All values below are estimates from a machine-learned model of what the named method would give, not calculations or measurements. Some random noise has been added.

With exchange and correlation described by ML-estimated HSE06, the binding energy (cost of moving the two defects far apart, all species neutral) for Cr substituting for Ti directly beside Ni on the Ti sublattice in rutile TiO2 is about 1.4 eV.
ML-estimated HSE06 predicts the binding energy (drop in energy from two distant neutral defects to one neutral pair) for one Zr atom in place of a host Ga atom with S on the O sublattice as its nearest neighbour in crystalline InGaZnO4, with Ga and Zn ordered in rows to be -0.4 eV.
With the ML-estimated HSE06 functional, the complex binding energy (sum of the two neutral formation energies minus that of the neutral pair) for interstitial Co paired with the Ru interstitial at nearest-neighbour distance in SnO2 (P42/mnm) works out to about -1.0 eV.
Within the ML-estimated HSE06 approximation, the neutral-state binding energy for zinc-blende ZnSe containing a vacancy left by a missing Zn atom and substitutional Bi on the Zn site as nearest neighbours takes the value about 3.0 eV.
The ML-estimated HSE06 prediction for the pairwise binding energy of a complex of an added S atom on top of the layer and substitutional Bi on the W site at nearest-neighbour separation in monolayer WS2 (remark: all defects neutral) is 1.1 eV.
Density functional theory with ML-estimated HSE06 puts the pair binding energy (neutral charge states, negative if unbound) for Mn at an interstitial site paired with Ta on the Ge sublattice at nearest-neighbour distance in quartz-type GeO2 at about 0.5 eV.
Estimated pair binding strength (energy by which the neutral pair lies below its separate neutral constituents) for the Sc_Si substitutional defect paired with interstitial Zn at nearest-neighbour distance in 4H-SiC (ML-estimated HSE06): 3.4 eV.
Density functional theory with ML-estimated HSE06 puts the neutral-pair binding energy for the first-neighbour pair formed by an extra Hf atom between lattice sites and a single Sb atom replacing S in MoS2 (P63/mmc) at 0.8 eV.
